Approximate values from a learned model for possibly hypothetical materials.

[ML-r2SCAN meta-GGA] ZnAcAsO in P4/nmm, (101) surface plane, from the bulk band edges: ionization potential = 3.60 eV
[ML-HSE06 hybrid DFT] WMgON2 in Pmc21, (100) surface plane, from the bulk band edges: ionization potential = 6.37 eV
[ML-r2SCAN+rVV10] TlBiSe2 in R-3m, (0001) surface, from the bulk band edges: ionization potential = 3.95 eV
[ML-r2SCAN meta-GGA] Nb2SrBa3O9 in P-3m1, (01-11) surface plane, from the bulk band edges: ionization potential = 4.06 eV
[ML-HSE06 hybrid DFT] CdNb4O11 in P6322, (20-21) surface, from the bulk band edges: ionization potential = 8.34 eV
[ML-HSE06 hybrid DFT] SnCl2·2H2O in P21/c, (010) surface, from the bulk band edges: ionization potential = 6.91 eV
[ML-r2SCAN meta-GGA] Na6OTe2 in Fm-3m, (311) surface plane, from the bulk band edges: ionization potential = 3.77 eV
[ML-r2SCAN meta-GGA] C20H12F4N2 in P21/c, (001) surface plane, from the bulk band edges: ionization potential = 5.80 eV
[ML-r2SCAN meta-GGA] CuAlSi2As4 in I-42m, (110) surface, from the bulk band edges: ionization potential = 4.89 eV
[ML-r2SCAN meta-GGA] HfZn2F8 in C2/m, (151) surface plane, from the bulk band edges: ionization potential = 9.50 eV
[ML-HSE06 hybrid DFT] Y6SO12 in R-3, (10-11) surface plane, from the bulk band edges: ionization potential = 7.01 eV
[ML-r2SCAN meta-GGA] CuTb2KS4 in Cmcm, (100) surface plane, from the bulk band edges (remark: 4f levels left out): ionization potential = 4.47 eV
[ML-HSE06 hybrid DFT] MgB2C2 in Pnnm, (110) surface, from the bulk band edges: ionization potential = 3.90 eV
[ML-r2SCAN+rVV10] In2GeSe in I-42d, (211) surface, from the bulk band edges: ionization potential = 4.94 eV
[ML-r2SCAN meta-GGA] HgCsPO4 in Cmcm, (100) surface plane, from the bulk band edges: ionization potential = 6.32 eV
[ML-r2SCAN+U] Np3MgTl2O12 in P-1, (010) surface plane, from the bulk band edges: ionization potential = 6.07 eV
[ML-HSE06 hybrid DFT] PtInVO6 in P42nm, (100) surface, from the bulk band edges: ionization potential = 8.21 eV
[ML-HSE06 hybrid DFT] LiBTeO5 in P-1, (212) surface plane, from the bulk band edges: ionization potential = 8.75 eV
[ML-r2SCAN meta-GGA] AlZn2CuS4 in I-42m, (001) surface plane, from the bulk band edges: ionization potential = 5.13 eV
[ML-HSE06 hybrid DFT] Sn2Bi2O7 in C2/m, (111) surface plane, from the bulk band edges: ionization potential = 6.35 eV
[ML-HSE06 hybrid DFT] La2Ca3Ge3O12 in Ia-3d, (211) surface plane, from the bulk band edges: ionization potential = 6.86 eV
[ML-r2SCAN meta-GGA] Fe2TeO6 in P321, (10-10) surface, from the bulk band edges: ionization potential = 7.75 eV
[ML-r2SCAN meta-GGA] Th7Ba2O16 in R-3, (11-23) surface plane, from the bulk band edges: ionization potential = 5.59 eV
[ML-HSE06 hybrid DFT] Ag5Ga2In3S10 in P63/mmc, (10-10) surface plane, from the bulk band edges: ionization potential = 6.03 eV
[ML-HSE06 hybrid DFT] BiSeCl in Pnma, (101) surface plane, from the bulk band edges: ionization potential = 6.84 eV
[ML-r2SCAN meta-GGA] Al4SrSi5O17 in P21/m, (100) surface plane, from the bulk band edges: ionization potential = 8.03 eV
[ML-r2SCAN meta-GGA] Zn2SnO3F2 in P31m, (10-10) surface plane, from the bulk band edges: ionization potential = 7.33 eV
[ML-r2SCAN meta-GGA] SnZrSi2Se6 in P-31c, (10-12) surface plane, from the bulk band edges: ionization potential = 5.51 eV
[ML-r2SCAN+rVV10] Cs4GeP4S12 in C2/c, (021) surface plane, from the bulk band edges: ionization potential = 5.28 eV
[ML-r2SCAN+rVV10] WTa2EuS6 in Amm2, (010) surface plane, from the bulk band edges: ionization potential = 3.48 eV
[ML-r2SCAN meta-GGA] Al2S3 in R-3c, (10-10) surface plane, from the bulk band edges: ionization potential = 6.85 eV
[ML-r2SCAN meta-GGA] Mg2PoO4 in Pnma, (100) surface plane, from the bulk band edges: ionization potential = 5.46 eV